A fitted model's guesses for real and hypothetical materials (not first-principles results)

[an ML model of a dielectric-dependent hybrid + spin-orbit coupling] β-Ga2O3/β-AlGaO3 heterojunction, coherently strained to (001)-oriented β-In0.25Ga1.75O3 (remark: this method failed a lab check): hole barrier from the first layer into the second = 0.11 eV